These calculated values have been blurred a little, so none is exact.

Within approximate r²SCAN, the segregation energy from bulk Ge for Zn in place of Ge at the interface of GaAs on Ge(001) (0.78×10¹⁴ per cm²) comes to -0.73 eV.
Using approximate r2SCAN+rVV10, we find that the unrelaxed interfacial cleavage energy for the 1T-TaSe2/1L-Sb2Te3 contact is 0.4 J/m^2.
The approximate HSE06 + SOC result for the bulk-to-site segregation energy of B for Si in plane 1 (site 5, with 3 Ti and 2 Si as neighbours) at a contact of amorphous Ti0.50Si0.50 on Si, wide sample 4 is about 0.5 eV.
Next is S on O's site in monoclinic HfO2 (P21/c), where approximate HSE puts the transition level (+2/0) below Ec at about 3.53 eV.
The value we adopt for the approximate HSE transition level (+5/+3) below Ec of the Mg-S pair (Mg_Ga–S_O) in β-gallium(III) oxide (C2/m) (remark: Mg_Ga–S_O(+5) has rearranged away from the named sites; Mg_Ga–S_O(+5) may not be converged) is 2.71 eV.
Property: valence-band offset (MoS2 minus KMgH3); system: P63/mmc MoS2(0001) on Pm-3m KMgH3(110); approximate r2SCAN+rVV10 with HSE06 band edges value: about 0.0 eV.
Approximate r²SCAN segregation energy from bulk Si for an interstitial sodium impurity at the film-substrate interface of Si0.5Ge0.5 on Si(111) (1.95 × 10¹⁴ atoms per square centimeter) (remark: the alloy is an ordered stand-in): -0.20 eV.
If you need the segregation energy from bulk Ge for the Ge/Si(001) heterojunction with Be on an interfacial Ge or Si site (0.84 × 10¹⁴ atoms per square centimeter), approximate r²SCAN gives 0.1 eV.
Note that the approximate r²SCAN donor level (+1/0) above Ev for the Se-H pair (Se_S–H_i) in molybdenite (molybdenum disulphide) (P6_3/mmc) is about 0.7 eV.
Our approximate HSE estimate of the triple acceptor level (-2/-3) below Ec for a Ga vacancy in wurtzite gallium nitride is 0.94 eV.
We consider diffusion of In-site B via In vacancies in bixbyite indium(III) oxide (Ia-3, triply negative), for which the approximate HSE highest solute-jump saddle-point energy Esp is about 1.83 eV.
With approximate r2SCAN+rVV10 with HSE06 band edges, the valence-band offset (HfNCl minus LaOCl) for a LaOCl/HfNCl heterobilayer (remark: this method failed a lab check: barrier for holes) is about 0.5 eV.
The approximate r²SCAN prediction for the migration barrier ΔEm in all three dimensions (upper limit) of diffusion of Ta-site Ti via Ta vacancies in WC-type tantalum nitride (P-6m2) is 4.26 eV.
Within the approximate r²SCAN approximation, the 3D migration barrier for interstitial He (He_i) diffusion in zinc-blende ZnS (F-43m, net charge 0) takes the value about 1.01 eV.
Entry for a ZrNI/HfS2 heterobilayer (remark: this method failed a lab check: barrier for holes): approximate r2SCAN+rVV10 with HSE06 band edges valence-band offset (HfS2 minus ZrNI) = -1.76 eV.
The value we adopt for the approximate r2SCAN+rVV10 W_sep of Pnma NiSi(111) on P63/mmc V2GaC(0001) is about 4.9 J/m^2.
Approximate HSE puts the Eb (energy released on pairing) for Fermi energy at the conduction band edge for the Na-vacancy pair (Na_Cu–V_Cu) in cuprite copper(I) oxide at 0.66 eV.
For the N-Si pair (N_O–Si_La) in hexagonal lanthana (remark: N_O–Si_La(+5) may not be converged), we find the approximate HSE transition level (+5/+3) below Ec to be 4.01 eV.
